Crystal; Symmetry; Case; Functional; Surface energy [J/m²]
Y3Co7Cu2(101) surface; I-42m; -; ML-DFT-r2SCAN; 1.73
RbBr7(021) surface; Cmcm; -; ML-r²SCAN+rVV10; 0.15
Sr4OSe3(11-20) surface; P3m1; -; ML-r²SCAN+rVV10; 0.65
YMgAl(10-10) surface; P-62m; -; ML-DFT-r2SCAN; 1.32
SmWSb2; Pnma; (010) surface; ML-r²SCAN+rVV10; 1.07
Ta2RhPt; Cmmm; (021) surface; ML-DFT-r2SCAN; 2.67
Hf6Zr3O(041) surface; Cmc21; -; ML-DFT-r2SCAN; 2.02
AlScO2(OH)2(011) surface; Pm; -; ML-r²SCAN+rVV10; 1.12